Machine-learning estimates, not calculations

Formula	Theory	Remark	Interfacial work of separation [J m⁻²]
Fm-3m CaF2(111) on P-3m1 La2O3(01-11)	surrogate r²SCAN+rVV10	-	1.07
Rh(001)/Al<sub>2</sub>SiO<sub>5</sub>(001) interface	surrogate r²SCAN+rVV10	this method failed a lab check: a work of adhesion's change between two substrates	1.21